Within ML-r2SCAN + SOC, tetragonal Sr4SF6 in P4_2/nmc is found to have a band gap E_g including spin-orbit coupling (r2SCAN) of 4.33 eV.

Within ML-r2SCAN + SOC, tetragonal FrTcF8 in P4/nmm is found to have a band gap E_g including spin-orbit coupling (r2SCAN) of 1.23 eV.

Within ML-r2SCAN + SOC, monoclinic BaAc2BeS5 in Cc is found to have a band gap E_g including spin-orbit coupling (r2SCAN) of 2.32 eV.

Within ML-r2SCAN + SOC, rhombohedral Li4Sc3AlO8 in R-3m is found to have a band gap E_g including spin-orbit coupling (r2SCAN) of 4.64 eV.

monoclinic K2Ba3Cl8 in C2/m was studied in ML-r2SCAN + SOC, where its band gap E_g including spin-orbit coupling (r2SCAN) equals 5.73 eV.

Zn3Sb2TeO10 in P21/c was studied in ML-r2SCAN + SOC, where its band gap E_g including spin-orbit coupling (r2SCAN) equals 2.20 eV.

Within ML-r2SCAN + SOC, monoclinic Sr2LaNbO6 in C2/m is found to have a band gap E_g including spin-orbit coupling (r2SCAN) of 3.68 eV.

Within ML-r2SCAN + SOC, La3O4At in P4/mmm is found to have a band gap E_g including spin-orbit coupling (r2SCAN) of 2.82 eV.

Within ML-r2SCAN + SOC, orthorhombic Sr4AlRuO8 in Cmmm is found to have a band gap E_g including spin-orbit coupling (r2SCAN) of 1.35 eV.

Within ML-r2SCAN + SOC, triclinic C12H11SeO in P1 is found to have a band gap E_g including spin-orbit coupling (r2SCAN) of 2.79 eV.

Mg6ZnAlSbTe7 in Pm was studied in ML-r2SCAN + SOC, where its band gap E_g including spin-orbit coupling (r2SCAN) equals 1.94 eV.

Within ML-r2SCAN + SOC, monoclinic BaGe3TeSe3 in C2/c is found to have a band gap E_g including spin-orbit coupling (r2SCAN) of 0.86 eV.